Surrogate-model predictions

alpha-quartz GeO2 (P3121), Y on Ge's site next to interstitial Cu by ML-predicted HSE06 => E_bind (neutral defects, > 0 is attractive) 4.63 eV
θ-alumina, antimony diffusing interstitially, +1 charge state by surrogate r2SCAN => migration barrier 0.52 eV
diamond cubic silicon, tellurium–palladium complex (TeSi–PdSi) by ML-predicted HSE06 => E_bind (neutral defects, > 0 is attractive) 1.65 eV
cubic zinc selenide, lanthanum–chlorine complex (LaZn–ClSe) by ML-predicted HSE06 => E_bind ((Cl_Se-La_Zn)²⁺ from Cl_Se¹⁺ + La_Zn¹⁺, > 0 is attractive) -0.22 eV
3C-silicon carbide, phosphorus diffusing interstitially, -1 charge state by ML-estimated HSE06 => migration barrier 1.61 eV
rutile tin dioxide, nitrogen–strontium complex (Nᵢ–Sr_Sn) by ML-predicted HSE06 (remark: shallow levels aren't counted) => (0/1+) charge transition level below the CBM 1.5 eV
zincblende zinc sulfide, oxygen–chlorine complex (Oᵢ–Cl_S) by ML-predicted HSE06 => E_bind (E_F at midgap, > 0 is attractive) 0.84 eV
zincblende indium phosphide (F4̄3m), yttrium–strontium complex (YIn–SrIn) by surrogate HSE06 (remark: shallow levels aren't counted) => (1−/1+) charge transition level above the VBM 0.1 eV
alpha-germanium, vanadium interstitial paired with tellurium at a substitutional site by surrogate HSE06 => E_bind ((Te_Ge-vanadiumᵢ)²⁺ from Te_Ge²⁺ + vanadiumᵢ⁰, > 0 is attractive) 0.27 eV
rhombohedral lanthanum aluminate, tantalum diffusing interstitially, +1 charge state by surrogate r2SCAN => migration barrier 1.52 eV
beta-Ga2O3 (C2/m), C on Ga's site next to interstitial N by ML-estimated HSE06 (remark: shallow levels aren't counted) => (1+/2+) charge transition level above the VBM 2.13 eV
monoclinic hafnium oxide, manganese–fluorine complex (Mnᵢ–Fᵢ) by ML-predicted HSE06 => E_bind (neutral defects, > 0 is attractive) 2.78 eV
β-silicon nitride, lutetium–germanium complex (LuSi–GeSi) by ML-estimated HSE06 => E_bind ((Ge_Si-Lu_Si)⁰ from Ge_Si⁰ + Lu_Si⁰, > 0 is attractive) 0.05 eV
monoclinic zirconia (P2₁/c), chlorine–lanthanum complex (Clᵢ–La_Zr) by surrogate HSE06 => E_bind ((La_Zr-Clᵢ)¹⁺ from La_Zr⁰ + Clᵢ¹⁺, > 0 is attractive) 0.95 eV
C (Fd-3m), interstitial K next to interstitial Li by ML-predicted HSE06 (remark: shallow levels aren't counted) => (0/1+) charge transition level above the VBM 3.44 eV
bixbyite indium oxide (Ia3̄), fluorine–beryllium complex (FO–BeIn) by ML-estimated HSE06 => E_bind (E_F at the CBM, > 0 is attractive) 0.9 eV
zincblende Si₀.₅Ge₀.₅ (F4̄3m), hydrogen–oxygen complex (Hᵢ–O_Si), ordered mixed crystal by estimated HSE06 (remark: shallow levels aren't counted) => (1−/0) charge transition level below the CBM 0.39 eV
wurtzite GaN (P63mc), Lu on Ga's site next to Mn on Ga's site by ML-predicted HSE06 (remark: shallow levels aren't counted) => (0/1+) charge transition level above the VBM 0.88 eV
Si₂N₂O (disilicon dinitride oxide) (Cmc2₁), nickel–iron complex (Niᵢ–Fe_Si) by estimated HSE06 => E_bind (E_F at the VBM, > 0 is attractive) 0.95 eV
ordered Hf₀.₅Zr₀.₅O₂ (Pc), nitrogen–cadmium complex (NO–CdZr), ordered mixed crystal by surrogate HSE06 => E_bind ((Cd_Zr-N_O)³⁺ from Cd_Zr¹⁻ + N_O⁴⁺, > 0 is attractive) 3 eV
zincblende aluminum arsenide, migration of the F_As–Va_As pair, +1 charge state by ML-estimated r2SCAN => migration barrier 2.54 eV
2H-MoS2 (P63/mmc), Ca on Mo's site next to Se on S's site by ML-HSE06 => E_bind (E_F at midgap, > 0 is attractive) -0.05 eV
α-quartz silica, fluorine–iodine complex (Fᵢ–I_O) by ML-estimated HSE06 (remark: shallow levels aren't counted) => (0/1+) charge transition level above the VBM 2.21 eV
CuAu-type In₀.₅Ga₀.₅As, sodium–copper complex (Naᵢ–Cu_In), ordered mixed crystal by estimated HSE06 => E_bind ((Cu_In-Naᵢ)¹⁻ from Cu_In²⁻ + Naᵢ¹⁺, > 0 is attractive) 0.82 eV
2H-tungsten diselenide, sodium–sodium complex (Naᵢ–Naᵢ) by ML-estimated HSE06 => E_bind ((Naᵢ-Naᵢ)⁰ from Naᵢ¹⁺ + Naᵢ¹⁺ + 2 e⁻, > 0 is attractive) -0.34 eV
hexagonal La2O3 (P-3m1), B on La's site next to interstitial O by ML-predicted HSE06 (remark: shallow levels aren't counted) => (1+/2+) charge transition level above the VBM 0.89 eV
InGaZnO4 (P2/m), Al on In's site next to N on O's site, an ordered alloy by ML-HSE06 (remark: shallow levels aren't counted) => (1−/0) charge transition level above the VBM 2.19 eV